TiN (100) deposited on Si$_2$N$_2$O (110) by ML-r²SCAN+rVV10 with HSE06 band edges (remark: this method failed a lab check) → Φ$_{Bn}$ 3.66 eV
a-Y$_{0.62}$Hf$_{0.17}$Si$_{0.14}$La$_{0.07}$O$_{1.66}$ by ML-r²SCAN (remark: a learned potential made the glass) → ε$_s$ 17.3
amorphous gallium magnesium oxynitride (Ga$_{0.8}$Mg$_{0.2}$O$_{1.238}$N$_{0.108}$) by ML-r²SCAN (remark: a learned potential made the glass) → predicted band gap E$_g$ including band-tail states 2.81 eV
InAs/CdS on GaP(110) by ML-HSE06+SOC (remark: this method failed a lab check) → valence band step from CdS to InAs 1.70 eV
Hf$_2$Ge (101) deposited on GaAs (111)B by ML-r²SCAN+rVV10 with HSE06 band edges (remark: this method failed a lab check) → Φ$_{Bn}$ 0.87 eV
Co (0001)–Bi$_2$Te$_3$ monolayer interface by ML-r²SCAN+rVV10 → work of separation without relaxation 1.39 J/m²
tetragonal FrIr$_2$B$_2$ [No. 139] by ML-HSE → predicted bandgap 0.00 eV
orthorhombic NH$_4$B$_3$H$_8$ [No. 63] by ML-r²SCAN → low-frequency dielectric constant 4.23
hexagonal CaAl$_2$O$_4$ [No. 173] by ML-r²SCAN → lattice contribution to the thermal conductivity at 300 K (directional average, single isotope per element, r2SCAN + BTE) 2.30 W/(m K)
orthorhombic CuFeSeS [No. 24] by ML-r²SCAN+rVV10 → bulk modulus B$_0$ 79 GPa
Pb (111)–WSi$_2$N$_4$ monolayer interface by ML-r²SCAN+rVV10 with HSE06 band edges (remark: this method failed a lab check) → Φ$_{Bn}$ 0.64 eV
orthorhombic As$_4$S$_3$(111) surface [No. 62] by ML-r²SCAN+rVV10 → γ$_{surf}$ 0.17 J/m²